# Neural-network predictions for real and hypothetical materials (not simulated directly)

When the (100) surface of La4Rh in Pm is calculated with ML-BEEF-vdW, on RPBE's structures, the adsorption energy of CO by BEEF-vdW is -2.39 eV.

We ran ML-r²SCAN on the (101) surface of TbHgAs2 in Pnma and found that its adsorption energy of OOH by r2SCAN is 2.51 eV.

We ran an ML model of the study of adsorption in HSE06+D4 (starting from r2SCAN's structures) on the (101) surface of LiAcOS in P4/nmm and found that its adsorption energy of CO by HSE06+D4 is -0.48 eV.

When the (10-10) face of thulium palladium phosphide (Tm2Pd12P7) in P-6 is calculated with an ML model of the study of adsorption in HSE06+D4 (starting from r2SCAN+rVV10's structures), the adsorption energy of CO by HSE06+D4 is -1.26 eV.

We ran an ML model of the study of adsorption in HSE06+D4 (starting from r2SCAN+rVV10's structures) on the (103) surface of Li2ZnSiSe4 in I-4 and found that its adsorption energy of S by HSE06+D4 is -0.07 eV.

When the (210) surface of Pd3As in Pnma is calculated with ML-RPBE, the adsorption energy of OH by RPBE is 0.59 eV.

We ran an ML model of the study of adsorption in HSE06 (starting from r2SCAN's structures) on the (121) surface of Ti4V2FeIr4Rh in P4/m and found that its adsorption energy of S by HSE06 is -2.96 eV.

When the (1 1 1) face of cobalt aluminum boride (Co10AlB3) in Fm-3m is calculated with ML-r²SCAN, the adsorption energy of H by r2SCAN is -0.66 eV.

When the (1 1 0) face of iron indium silicide (Fe5In3Si2) in Cmcm is calculated with an ML model of the study of adsorption in HSE06 (starting from r2SCAN's structures), the adsorption energy of OH by HSE06 is -0.50 eV.

We ran an ML model of the study of adsorption in HSE06 (starting from r2SCAN's structures) on the (1 1 0) face of CaLa2In intermetallic in P4/mmm and found that its adsorption energy of N by HSE06 is -2.44 eV.

When the (001) surface of Ni5SbSe in P4/mmm is calculated with ML-r²SCAN, the adsorption energy of H by r2SCAN is -0.40 eV.

When the (1 1 -1) face of ScNi3Zn9 intermetallic in C2/m is calculated with ML-r²SCAN, the adsorption energy of H by r2SCAN is -0.53 eV.

When the (2 0 -1) face of sodium cadmium tin oxide (Na2CdSnO4) in P2/m is calculated with an ML model of the study of adsorption in HSE06 (starting from r2SCAN's structures), the adsorption energy of HCOO by HSE06 is -0.29 eV.

We ran an ML model of the study of adsorption in HSE06+D4 (starting from r2SCAN's structures) on the (112) surface of Ba2NiPtN in P4/mmm and found that its adsorption energy of Cl by HSE06+D4 is -2.65 eV.

When the (11-2) surface of MgLaSn4 in C2/m is calculated with an ML model of the study of adsorption in HSE06+D4 (starting from r2SCAN's structures), the adsorption energy of S by HSE06+D4 is -1.44 eV.

When the CTeTi3(1 3 0) surface in Cmcm is calculated with an ML model of the study of adsorption in HSE06+D4 (starting from r2SCAN's structures), the adsorption energy of H by HSE06+D4 is -1.32 eV.

We ran ML-RPBE on the CuSSb(1 0 0) surface in P213 and found that its adsorption energy of OH by RPBE is 0.52 eV.

When the (-121) surface of MgTa2Ti6Ge4W4 in P1 is calculated with an ML model of the study of adsorption in HSE06+D4 (starting from r2SCAN's structures), the adsorption energy of OH by HSE06+D4 is -2.47 eV.

When the (1 0 0) face of zirconium oxide (Zr3O4) in P21/c is calculated with an ML model of the study of adsorption in HSE06+D4 (starting from r2SCAN+rVV10's structures), the adsorption energy of CO by HSE06+D4 is -1.69 eV.

We ran ML-r²SCAN on the (1 0 0) face of hafnium nitride (Hf6N5) in C2/m and found that its adsorption energy of H by r2SCAN is -1.01 eV.

We ran an ML model of the study of adsorption in HSE06 (starting from r2SCAN's structures) on the (021) surface of Cs9In5As8 in Ccce and found that its adsorption energy of H by HSE06 is 0.24 eV.

We ran an ML model of the study of adsorption in HSE06+D4 (starting from r2SCAN+rVV10's structures) on the AsN3Zn2(0 1 0) surface in Cc and found that its adsorption energy of S by HSE06+D4 is -0.15 eV.

We ran ML-BEEF-vdW, on RPBE's structures on the (131) surface of Mg3Pd2Cu in Cmmm and found that its adsorption energy of H by BEEF-vdW is -0.27 eV.

We ran an ML model of the study of adsorption in HSE06 (starting from r2SCAN+rVV10's structures) on the (1 0 5) face of actinium gallium mercury phosphide (Ac8Ga3Hg4P) in Immm and found that its adsorption energy of H by HSE06 is -0.66 eV.

When the (001) surface of PtRhTe4 in P2/m is calculated with ML-BEEF-vdW, on RPBE's structures, the adsorption energy of H by BEEF-vdW is 0.27 eV.

When the (10-13) face of gadolinium nickel silicide (Gd2Ni3Si) in P63/mmc is calculated with ML-RPBE, the adsorption energy of H by RPBE is -0.78 eV.

When the (0 1 0) face of strontium lithium zinc oxide (Sr2Li4Zn4O9) in P1 is calculated with ML-RPBE, the adsorption energy of H by RPBE is -0.74 eV.

We ran ML-RPBE on the (100) surface of MgFeRh4Al2 in P4/mmm and found that its adsorption energy of CO by RPBE is -1.66 eV.

We ran an ML model of the study of adsorption in HSE06 (starting from r2SCAN's structures) on the (0 1 1) face of ScRuAl4 intermetallic in Pmma and found that its adsorption energy of H by HSE06 is -0.76 eV.

We ran an ML model of the study of adsorption in HSE06+D4 (starting from r2SCAN's structures) on the (1 0 0) face of bismuth titanium telluride (BiTiTe) in P213 and found that its adsorption energy of Cl by HSE06+D4 is -1.35 eV.

We ran ML-RPBE on the (10-10) face of tantalum monosulfide (TaS) in P-6m2 and found that its adsorption energy of C by RPBE is 1.98 eV.

We ran ML-BEEF-vdW, on RPBE's structures on the Al4SeY(1 1 2) surface in Cmcm and found that its adsorption energy of Cl by BEEF-vdW is -1.68 eV.